Values estimated by a neural network for real and hypothetical materials.

Within ML-PBEsol+U, TaGdO3 in Pnma is found to have a high-frequency relative permittivity of 7.5.

Within ML-r2SCAN meta-GGA, the interface between crystalline Mo3TiN4 and Al2O3 (remark: a learned potential made the glass; this method failed a lab check) is found to have an effective work function (EWF) of 3.6 eV.